Datasheet — Al4As4MgS
ML-estimated band gap ........ 2.21 electron volts
Datasheet — Na0.9Zr0.1Sc0.9O2
ML-estimated band gap ........ 5.40 electron volts
Datasheet — LaN4S
ML-estimated band gap ........ 3.41 electron volts
Datasheet — CsGa2Se2
ML-estimated θ_D ........ 160 K
Datasheet — ordered In0.5Al0.5Bi
ML-estimated phonon thermal conductivity ........ 4.02 W/(m K)
Datasheet — Sn0.15Sb0.85
ML-estimated polycrystalline Young's modulus ........ 59 GPa
Datasheet — TiV9Rh2O25
ML-estimated linear thermal expansion coefficient ........ 8.7 ppm/°C
Datasheet — C18Cl21Sm
ML-estimated heat of formation ........ -0.25 eV/atom